## CaCu2O4 (calcium copper oxide) (I4_1/a), Ni_Cu center
ML-HSE06 results
remark: further charges may be stable
charge-state transition level (+/0) referenced to the VBM: 0.9 eV

## thallium(I) molybdate (Tl2MoO4) (C2)
ML-r2SCAN results
remark: without LO-TO splitting
highest Γ-point phonon frequency: 884 1/cm

## Si1−xGex (x = 0.90625)/Si1−xGex (x = 0.84375) (substrate: GaAs(110))
ML-HSE06 + SOC results
remark: this method failed a lab check
conduction band discontinuity ΔE_c (positive if higher in Si0.15625Ge0.84375): 0.0 eV

## CaZn3O4 (calcium zinc oxide) (Cm), Mn_i center
ML-r2SCAN with HSE06 band edges results
remark: further charges may be stable
charge-state transition level (+/0) referenced to the VBM: 2.9 eV

## ordered Cs0.2K0.8I (R-3m)
ML-r2SCAN+rVV10 results
estimated band gap: 4.4 eV

## YTa3W2MoS12 (P21/m)
ML-HSE06 results
estimated band gap: 1.1 eV

## a-Se0.57Ta0.43
ML-r2SCAN+rVV10 results
remark: a learned potential made the glass
formation energy: -0.7 eV per atom

## La3Y7Cu4 intermetallic (I4/mmm)
ML-r2SCAN results
estimated band gap: 0.0 eV

## MgZn3Te4 (I-42m)
ML-r2SCAN+rVV10 results
remark: without LO-TO splitting
highest Γ-point phonon frequency: 263 1/cm

## RhCu on amorphous HfO2
ML-r2SCAN results
remark: a learned potential made the glass
unrelaxed work of separation: 1.6 J m⁻²

## Zr4Zn3Fe2Pd3 (R-3m), (0001) surface
ML-RPBE results
E_ads(N) from RPBE: -1.3 eV

## TaTi7GaC6 (tantalum titanium gallium carbide) (P4mm)
ML-r2SCAN results
incompressibility: 207 GPa

## Ti2NbTe2 (titanium niobium telluride) (I4/mmm)
ML-r2SCAN results
resistivity ρ at 300 K: 42 μΩ-cm

## Na3NbS4 (sodium niobium sulfide) (P6_122), V_S center
ML-DD-RSH-CAM results
remark: further charges may be stable
charge-state transition level (0/-) referenced to the VBM: 3.7 eV

## AlCu on top of a-Al2O3, with 2 interfacial O atoms per nm²
ML-r2SCAN results
remark: a learned potential made the glass; this method failed a lab check
effective work function of the metal on the dielectric: 3.9 eV

## In5Sb3SnTe (P1), H_i center
an ML model of the study of a defect (r2SCAN+rVV10, against HSE06's band edges) results
remark: further charges may be stable
defect formation energy for a midgap Fermi level, minimized over the allowed atomic chemical potentials: 1.4 eV

## Sc5Rh4Fe10 (C2), (001) surface
ML-r2SCAN results
r²SCAN adsorption energy of H: -0.8 eV

## crystalline W3HfC4 on top of a-HfO2
ML-r2SCAN results
remark: a learned potential made the glass; this method failed a lab check
effective work function of the metal on the dielectric: 4.0 eV

## MgAgScS3 (P21/m)
ML-r2SCAN results
conduction-band effective mass: 0.7 m_0

## (30-31) Cu2Hf5P3Sb3Sc5 surface (P6/mmm)
ML-r2SCAN results
γ_surf: 1.5 J m⁻²

## LaIn3O6 (P4/mmm)
ML-DD-r2SCANH results
estimated band gap: 3.2 eV

## RbGeI3(110) [Pm-3m]/Ca2GeO4(010) [Pnma]
ML-r2SCAN+rVV10 with HSE06 band edges results
valence band discontinuity ΔE_v (positive if higher in RbGeI3): 3.5 eV

## Ag2GaNb3 intermetallic (Cc)
ML-r2SCAN results
incompressibility: 144 GPa

## Bi4Np7O36Rb12Te (C2/m)
ML-r2SCAN results
conduction-band effective mass: 16 m_0

## PdZrF6 (palladium zirconium fluoride) (R-3), (01-12) slab
ML-r2SCAN+U results
γ_surf: 0.4 J m⁻²

## cobalt tellurite (CoTeO3) (Pnma), (001) slab
ML-r2SCAN results
E_vac − E_VBM: 5.1 eV

## Au in Cu at 550 K
ML-r2SCAN results
segregation free energy at grain boundaries (ΔF_seg): -0.3 eV

## ThIr2Ga3 intermetallic (P6/mmm), (0001) slab
ML-r2SCAN results
γ_surf: 1.5 J m⁻²

## zirconium molybdate (ZrMo2O8) (P4_1), V_O[0] center, O-rich limit
ML-r2SCAN+rVV10 results
formation enthalpy: 4.0 eV

## Cu2As24O41 (P222), (311) surface
ML-r2SCAN results
γ_surf: 0.2 J m⁻²

## β-(AlxGa1−x)2O3 (x = 0.25)/β-AlxIn1−xGaO3 (x = 0.75) (substrate: β-AlIn0.25Ga0.75O3(−201))
an ML model of a dielectric-dependent hybrid + SOC results
remark: this method failed a lab check
valence band discontinuity ΔE_v (positive if higher in β-Al0.5Ga1.5O3): -0.1 eV

## SrGa4O7 (C2/c), interstitial Ga
ML-r2SCAN with HSE06 band edges results
remark: further charges may be stable
charge-state transition level (+/0) referenced to the VBM: 4.4 eV